Surrogate-model predictions for real and hypothetical materials:

- LaAsS3 (Pna2_1), at 300 K: ML-r²SCAN median τ of heat-carrying phonons 6.6 ps
- Ge2BP (I-42d), at 300 K: ML-r²SCAN median τ of heat-carrying phonons 129 ps